Estimates, from a fitted model

compound | ML-estimated Debye temperature [K]
Nb5Si1.07Ga1.93: 412
Ca3MgSnO6: 534
Y-Al compound Y₀.₀₂Al₀.₉₈ (Fm3̄m): 444
FNiS₂Sb: 268
PrRhIn2: 210
Li-Pr-Ga compound Li₄Pr₃Ga₄ (Immm): 268
C₂CoNd: 457
YbSb2Rh2: 226
titanium aluminum tin carbide Ti₂Al₀.₆₂Sn₀.₃₈C: 618
La2GaCu9: 284
titanium germanide Ti₃Ge: 375
BH9NF2: 275
Y-Lu compound YLu: 198
strontium iron hafnium arsenide SrFe₁.₉Hf₀.₁As₂: 260
Sr₈Ge₁₄.₃Ga₃₁.₇: 247
FeSe₀.₂₈₈₉Sc₀.₆₇₄₁: 385
Ba2CuS0.7Mo0.3O6: 317
Mg3V2Ni3: 366
strontium gallium nickel oxide Sr₂GaNiO₂: 338
Al0.75Sn0.25: 299
AgGe₂Sb₃: 211
BaY2O4: 427
Zr₀.₄₆B₂Mo₀.₅₄: 831
cerium nickel phosphide CeNiP: 322